Learned estimates of DFT results.

GaTlS2 (R-3m, #166) by ML-r2SCAN+rVV10 shifted to the HSE06 gap => refractive index at 589 nm (along c) 3.4
Bi2Si3O9 (P63/m, #176), silicon-site vanadium by ML-DD-RSH-CAM (remark: further charges may be stable) => transition level below conduction band (0/-1) 2.1 eV
Pd5Au2Sn (P-62m) by ML-r2SCAN+rVV10 => elastic constant (C33) 220 GPa
VKO3 (Pm-3m, #221) by ML-HSE06 => estimated least direct gap 3.1 eV
RuGaO4 (P21/c, #14), at T = 300 K by ML-r2SCAN+U => lattice thermal diffusivity 5 mm²/s
PdGeS3 (C2/m, #12), sulfur-site fluorine (F_S) by ML-r2SCAN+rVV10 with HSE06 band edges (remark: further charges may be stable) => transition level below conduction band (+1/0) 0.8 eV
ZrBa2Se4 (I4/mmm, #139) by ML-r2SCAN+rVV10 and r2SCAN => total infrared intensity 4035 km/mol
Zn5Ru (Cmmm) by ML-r²SCAN => highest plasma frequency 5.3 eV